Machine-learning estimates, not calculations

Calculations on I4/mcm CuAl2(211) on P63/mmc C(0001) with estimated r²SCAN+rVV10 yield a work of separation per unit area of 0.31 J m-2.
With estimated r²SCAN+rVV10, we obtain for a L12 VRh3(110)/rhombohedral NaScO2(10-14) junction (remark: this method failed a lab check: work of separation) a work of separation per unit area of 1.34 J m-2.
Calculations on a hexagonal BeO(11-20)/rhombohedral NaHF2(11-20) junction with estimated r²SCAN+rVV10 yield a work of separation per unit area of 0.77 J m-2.
With estimated r²SCAN+rVV10, we obtain for P-4m2 AlInP2(100) [zincblende (110)] on R-3m KErS2(10-14) a work of separation per unit area of 0.73 J m-2.
With estimated r²SCAN+rVV10, we obtain for a cubic AlSb(111)A/trigonal BaMg2P2(0001) junction a work of separation per unit area of 1.27 J m-2.
Calculations on a tetragonal NbTe4(100)/cubic Ge(110) junction with estimated r²SCAN+rVV10 (remark: this method failed a lab check: work of separation) yield a work of separation per unit area of 0.79 J m-2.
With estimated r²SCAN+rVV10, we obtain for an α-Al(100)/CsCl-type TiTc(100) junction a work of separation per unit area of 4.91 J m-2.
With estimated r²SCAN+rVV10, we obtain for a γ-Ca2GeO4(100)/hexagonal ZnO(10-10) junction a work of separation per unit area of 1.82 J m-2.